Machine-learning estimates for possibly hypothetical materials:

## Th2PS2 bilayer
ML-r2SCAN+rVV10 results
remark: this method failed a lab check
work of separation W_sep: 0.305 J/m^2

## Ca2MgO2Br2 [I4/mmm, #139]
ML-r2SCAN+rVV10 results
average electron effective mass: 0.44 m_e

## thortveitite-type Sc2Si2O7(111) covered by Ir(111)
ML-r2SCAN+rVV10 results
remark: this method failed a lab check
W_sep: 1.01 J/m^2

## Bi3SbSe6 [Pmc2_1, #26]
ML-DFT-HSE06 results
estimated band gap: 1.29 eV

## glassy (SnO2)0.822(Ga2O3)0.081(ZnO)0.097
ML-r2SCAN with HSE06's shift results
remark: a learned potential made the glass; this method failed a lab check
estimated Tauc bandgap E_g: 2.26 eV

## GeO2(100) [P4_2/mnm]/SnO2(100) [P4_2/mnm], coincidence cell 2
ML-r2SCAN+rVV10 with HSE06 band edges results
VBO (GeO2 relative to SnO2): 0.27 eV

## 3C-SiC(100) with an YAs overlayer
ML-DFT-r2SCAN results
interface energy: 2.39 J/m^2

## Zn8(NH2)3(OH)2Br11 [Pm, #6]
ML-DFT-HSE06 results
estimated band gap: 4.21 eV